Machine-learning estimates, not calculations

| formula | symmetry | case | theory | remark | result |
|---|---|---|---|---|---|
| zinc blende AlAs | - | Beᵢ diffusion, q=+2 | ML-estimated r2SCAN meta-GGA | - | migration barrier 0.46 eV |
| beta-Si₃N₄ | - | B–Na defect pair (BSi–NaSi) | ML-HSE06 hybrid DFT | - | E_bind (> 0 is attractive) for B_Si′ + Na_Si× ⇌ (B_Si-Na_Si)′ 1.17 eV |
| cubic Y₂O₃ | - | Ca–Sc defect pair (CaY–ScY) | estimated HSE06 hybrid DFT | - | E_bind (> 0 is attractive) for Ca_Y× + Sc_Y• ⇌ (Ca_Y-Sc_Y)• 0.41 eV |
| wurtzite BeO | - | F–Zn defect pair (FO–ZnBe) | ML-predicted HSE06 hybrid DFT | shallow levels aren't counted | trap level Et − Ev (+1/−1) 6.75 eV |
| diamond (C) | - | N–O defect pair (NC–OC) | ML-predicted HSE06 hybrid DFT | - | E_bind (> 0 is attractive) for Fermi level at the valence band maximum 0.1 eV |
| theta-Al₂O₃ | - | Lu–vacancy defect pair (LuAl–VAl) | ML-predicted HSE06 hybrid DFT | - | E_bind (> 0 is attractive) for neutral pair from neutral constituents 0.49 eV |
| wurtzite GaN | P6₃mc | Re–N defect pair (Re_Ga–Nᵢ) | estimated HSE06 hybrid DFT | - | E_bind (> 0 is attractive) for Fermi level in the middle of the gap 1.41 eV |
| rutile SnO2 | P42/mnm | C on O's site next to N on O's site | ML-estimated HSE06 hybrid DFT | - | E_bind (> 0 is attractive) for C_O••••• + N_O× ⇌ (C_O-N_O)••••• 3.01 eV |